# ML estimates for known or invented materials (not calculations)

Compound	Space group	System	Functional	Remark	Result
Co5 Nb2 Sc7 Ti3	#11	(101̄) surface	ML-r2SCAN	-	surface formation energy 1.54 J m⁻²
K2 Li1 O5 Rb1 Sb2	#7	-	ML-r2SCAN	-	effective mass of a hole (m*h) 3.6 m_e
Mg5 Pt6 Zn1	#71	(105) surface	ML-r2SCAN	-	E_vac − EF 4.36 eV
In2GaAlN4	I-4	-	ML-HSE06	-	estimated VBM–CBM gap 2.09 eV
Hf1 Ni6 O8	#5	-	ML-HSE06	-	estimated VBM–CBM gap 4.41 eV
Ag2 Ge1 S4 Tl2	#21	-	ML-r2SCAN	-	formation energy from the elements -0.40 eV/atom
BaAl2O4	P63	Cl on O's site	ML-r²SCAN with HSE06 band edges	further charges may be stable	charge-state transition level (0/-1) referenced to the VBM 5.09 eV
Cd2 Na3 O6 Ta1	#12	-	ML-r²SCAN+rVV10	-	formation energy from the elements -2.12 eV/atom
amorphous As–Sb–Te–S (5 at.% As, 15 at.% Sb, 55 at.% Te and 25 at.% S)	-	-	ML-HSE06	a learned potential made the glass	estimated gap without tail states 1.33 eV
P63/mmc Ru(0001) on Pbcn Rh2S3(100)	-	-	ML-r²SCAN+rVV10 with HSE06 band edges	this method failed a lab check	Schottky barrier to the conduction band 0.38 eV
Fm-3m SrO(100) on R-3m Sr2NI(0001)	-	-	ML-r²SCAN+rVV10 with HSE06 band edges	-	VBM of SrO relative to Sr₂NI 1.20 eV
amorphous Si58Ge34B8 oxide	-	-	ML-r2SCAN	a learned potential made the glass	static relative permittivity 4.30
PbSnO3/BaTiO3 on YScO3(001)	-	-	an ML model of a dielectric-dependent hybrid with spin–orbit coupling	this method failed a lab check	CBM of BaTiO₃ relative to PbSnO₃ -0.24 eV
ZrN(100) contact to ML GaTe	-	-	ML-r²SCAN+rVV10 with HSE06 band edges	this method failed a lab check	Schottky barrier to the conduction band 0.30 eV
amorphous BGeOx (B:Ge = 88:12)	-	-	ML-r²SCAN+rVV10	a learned potential made the glass	mass density 2.15 g/cm³
amorphous Si-Al-Y-O-N (cation ratio Si:Al:Y = 57:24:19, N/(N+O) = 0.22)	-	-	an ML model of a learned potential	-	mass density 3.19 g/cm³
R-3m MgAl2Se4(0001) on P63/mmc MoSe2(0001)	-	-	ML-r²SCAN+rVV10 with HSE06 band edges	-	VBM of MgAl₂Se₄ relative to MoSe₂ -0.06 eV
Au4InCd3	P2/m	-	ML-r²SCAN, quasi-harmonic to first order	-	mean linear thermal expansion coefficient at room temperature from r2SCAN 21.1 ×10⁻⁶ K⁻¹
B2 O6 Ra1 Sn1	#198	-	ML-r2SCAN	-	bulk elastic modulus 99 GPa
As2 Ge1 Lu3 O5 Se9 V3	#44	-	ML-r²SCAN+U	-	direction-averaged coefficient of linear thermal expansion (CLTE) at room temperature 9.4 ×10⁻⁶ K⁻¹
Mo2 O9 Sr3	#15	Sr diffusion via vacancies, ion charge: 2, path: the easiest	ML-r²SCAN on a learned potential's paths	-	E_mig 1.00 eV
SrGd12Ni2MoO24	P-1	-	ML-r2SCAN	-	estimated VBM–CBM gap 1.62 eV
Cu(111) contact to ML ZrSe₂	-	-	ML-r²SCAN+rVV10	-	rigid work of separation 1.04 J m⁻²
Sm₂O₃/AlGaAs₂ interface	-	-	ML-r²SCAN with hybrid band edges	a learned potential made the glass; this method failed a lab check; 4f levels left out	conduction-edge offset (Sm₂O₃ minus AlGaAs₂) 0.91 eV